- NiZn3 (space group I4/mmm): ML-GGA-PBEsol room-temperature resistivity 7.0 μΩ·cm
- SiSn4AsRu2 (space group Imm2, #44): ML-r²SCAN+rVV10 bulk modulus 106 GPa
- Sc2VWO6 (space group P2_1/c, #14): ML-r²SCAN+U (remark: without LO-TO splitting) highest-frequency Γ mode without LO–TO splitting 687 cm^-1
- Ca4Mn5V2Ga3Si6 (space group P63/mmc): ML-r²SCAN ħω_p 1.66 eV
- Co2N (space group P42/mnm): ML-GGA-PBEsol room-temperature resistivity 38.4 μΩ·cm
- Mo7CS16 (space group Cm, #8): ML-r²SCAN (remark: without LO-TO splitting) highest-frequency Γ mode without LO–TO splitting 662 cm^-1
- melt-quenched amorphous Si21.6Ca16.5B4.2O40.9N16.7: ML-r²SCAN with HSE06's shift (remark: a learned potential made the glass; this method failed a lab check) estimated Tauc gap 5.30 eV
- LuTi2ZrN5 (space group Cmcm, #63): ML-r²SCAN estimated band gap 0.00 eV
- Pnma TaVO5(101) on Fm-3m ScN(100): ML-r²SCAN+rVV10 with HSE06 band edges valence band lineup (TaVO5 measured from ScN) -3.18 eV
- ZnCl2 (space group Fm-3m, #225): ML-r²SCAN electronic dielectric constant 3.40
- CaAg4Zn5 (space group C2/m, #12): ML-r²SCAN ħω_p 6.02 eV
- Ca8Al12PoO24S (space group P-43m, #215): ML-HSE estimated band gap 3.33 eV